Rough figures, taken from calculations and perturbed at random.

The approximate DFT (r2SCAN) functional places the binding energy of the complex for (La_Hf-W_Hf)[4-] formed from La_Hf[1-] + W_Hf[3-] (energy released on pairing) for La on Hf's site next to W on Hf's site in monoclinic HfO2 (P21/c) (remark: some electrons of La_Hf–W_Hf(-4) may be the host's own; some electrons of W_Hf(-3) may be the host's own) at 0.54 eV.
With the approximate hybrid DFT (HSE06) functional, the binding energy of the complex for (Ti_In-V_In)[1+] formed from Ti_In[1+] + V_In[0] (energy released on pairing) for indium-site titanium paired with an indium vacancy (Ti_In–V_In) in bixbyite In2O3 (remark: the host may rearrange around Ti_In–v_In(+1)) works out to about 0.14 eV.
Note that the approximate hybrid DFT (HSE06) binding energy of the complex for Fermi energy at the valence band edge (energy released on pairing) for O on N's site next to a vacancy of Si in Si2N2O (Cmc21) (remark: O_N–v_Si can rearrange into a lower defect; a lower state of v_Si(+1) may be missing; v_Si can rearrange into a lower defect) is about 0.22 eV.
The binding energy of the complex for (V_O-H_i)[3+] formed from V_O[2+] + H_i[1+] (energy released on pairing) obtained with approximate PBE0 for a vacancy of O next to interstitial H in β-Ga2O3 (C2/m) is about -0.32 eV.
What does approximate DFT (r2SCAN) give for the binding energy of the complex for (Cl_O-H_i)[2+] formed from Cl_O[1+] + H_i[1+] (energy released on pairing) of Cl on O's site next to interstitial H in α-Al2O3 (R-3c)? 0.14 eV.
For the binding energy of the complex for Fermi level at the host's own trapped hole's level (energy released on pairing) of hafnium-site strontium paired with hafnium-site tantalum (Sr_Hf–Ta_Hf) in monoclinic HfO2 (remark: the host may rearrange around Sr_Hf–Ta_Hf(+2); the host may rearrange around Sr_Hf(+2)), approximate hybrid DFT (HSE06) yields -0.5 eV.
Evaluating the binding energy of the complex for (Be_B-Mg_B)[2+] formed from Be_B[0] + Mg_B[1+] + h⁺ (energy released on pairing) for boron-site beryllium paired with boron-site magnesium (Be_B–Mg_B) in h-BN (remark: Be_B–Mg_B(+2) can rearrange into a lower defect) with approximate hybrid DFT (HSE06) gives about 1.5 eV.
The approximate PBE0 prediction for the binding energy of the complex for (Ti_Hf-V_Hf)[1-] formed from Ti_Hf[0] + V_Hf[1-] (energy released on pairing) of hafnium-site titanium paired with a hafnium vacancy (Ti_Hf–V_Hf) in monoclinic HfO2 (P21/c, no. 14) (remark: the host may rearrange around Ti_Hf–v_Hf(-1); Ti_Hf–v_Hf can rearrange into a lower defect; the host may rearrange around v_Hf(-1)) is about 0.97 eV.
Within the approximate hybrid DFT (HSE06) approximation, the binding energy of the complex for Fermi energy at the valence band edge (energy released on pairing) for a substitutional germanium atom paired with cobalt in an interstitial position (Ge_Si–Co_i) in diamond cubic Si takes the value about 0.2 eV.
